# Surrogate-model predictions for known or invented materials

Crystal, Symmetry, Theory, Heat of formation [eV/atom]
AuNb4Ta5, "P4/mmm, No. 123", ML-DFT-r2SCAN, -0.01
Mg3Te2Se8O24, "P-1, No. 2", ML-DFT-r2SCAN, -1.23
GdB3O6, "P-1, No. 2", ML-DFT-r2SCAN, -2.93
La3InAs4, "P-43m, No. 215", ML-DFT-HSE06, -1.23
Sr3Si, "Cmcm, No. 63", ML-DFT-r2SCAN, -0.27
SnGaCo, "I4/mmm, No. 139", ML-DFT-r2SCAN, 0.01
NbTlK3O3F3, "Aem2, No. 39", ML-r2SCAN+rVV10, -2.72
Ba3Si4P6, "P2_1/m, No. 11", ML-DFT-r2SCAN, -0.81
ZnNi7, "Fm-3m, No. 225", ML-DFT-r2SCAN, -0.04
Rb2KCaF5, P4/mmm, ML-DFT-r2SCAN, -3.34
Sc6S3Se2, C2/m, ML-DFT (LDA), -1.82
LaMg2AgAu4, R-3m, ML-DFT-r2SCAN, -0.57